# Neural-network predictions for materials that may not exist

ML-r2SCAN+rVV10 with HSE06 band edges run on hexagonal zirconium(10-11)/rhombohedral CaPdF6(01-12) contact (remark: this method failed a lab check) finished: electron barrier = 0.95 eV
ML-r²SCAN run on Nb2Tl4P2OsO14 (space group C2/m) finished: predicted band gap = 0.65 eV
ML-r²SCAN run on amorphous Si63Lu34Al3 oxynitride with 65% N (remark: a learned potential made the glass) finished: static dielectric constant = 11.4
ML-r2SCAN with HSE06 band edges run on Ca3Cu2O4Cl2 (space group I4/mmm), interstitial Cu, in the growth that favours it most (remark: further charges may be stable) finished: formation energy with Fermi level in mid gap = 1.92 eV
ML-r²SCAN run on amorphous As72Al21Y7 oxide (remark: a learned potential made the glass) finished: formation energy = -2.24 eV/atom
ML-r2SCAN with HSE06 band edges run on aluminum nitride (0001) contacted by dicobalt silicide (remark: this method failed a lab check) finished: electron barrier = 2.54 eV
ML-r²SCAN run on La2YCu2O4Se2 (103) surface (space group I4/mmm) finished: work function = 4.03 eV
ML-r²SCAN run on Sc2MgAu4Zn (space group R-3m) finished: formation energy = -0.70 eV per atom
ML-r²SCAN run on Zr3Ru4Sm (10-14) surface (space group R-3m) finished: work function = 3.36 eV
ML-r²SCAN run on amorphous Si51Ba31Zr18 oxide (remark: a learned potential made the glass) finished: static dielectric constant = 10.3
ML-r²SCAN run on Y2Zr2O5Se2 (space group I4/mmm), 300 K finished: isotopically pure lattice thermal conductivity = 6.6 W/(m K)
ML-r2SCAN+rVV10 with HSE06 band edges run on palladium(001) on K-ended potassium magnesium fluoride (001) finished: electron barrier = 5.69 eV
ML-r2SCAN, without spin-orbit coupling, averaged at 300 K run on RbYTe2 (space group R-3m) finished: mean hole mass = 0.51 mₑ
ML-GGA-PBEsol run on SrPtSn2 (space group P21/m), (100) surface finished: work function = 3.17 eV
ML-r2SCAN+rVV10 run on SrAu6Ga4 (space group P-6m2) finished: shear modulus = 22.9 GPa
ML-HSEsol run on Sr4SbF5 (space group Immm) (remark: without LO-TO splitting) finished: highest zone-center phonon frequency = 325 cm⁻¹
ML-r2SCAN+rVV10 run on P-3m1 CaMg2Sb2(0001) on Cmc21 ZrGeTe4(010) (remark: this method failed a lab check) finished: work of separation = 0.38 J/m²
ML-r2SCAN+rVV10 run on C10H8Cl2CuN2 (space group P-1) finished: formation energy = -0.10 eV per atom
ML-r²SCAN run on MnIr5Ge4 (space group Pmn21) finished: predicted band gap = 0.00 eV
ML-HSE run on C19H13IN2O2 (space group P21) finished: predicted band gap = 3.37 eV
ML-r2SCAN+rVV10 with HSE06 band edges run on D03 triiron aluminide (111)/tetragonal strontium hydride bromide (001) contact (remark: this method failed a lab check) finished: electron barrier = 1.17 eV
ML-r2SCAN+rVV10 run on amorphous (La2O3)0.72(P2O5)0.28 (remark: a learned potential made the glass) finished: Young's modulus = 70 GPa
ML-r2SCAN+rVV10 run on amorphous In59Ga26Zn12Al3 oxide (remark: a learned potential made the glass) finished: Young's modulus = 108 GPa
ML-r2SCAN on a learned potential's paths run on Re2B3 (space group R-3m), boron vacancy migration, path: the easiest finished: migration barrier = 1.68 eV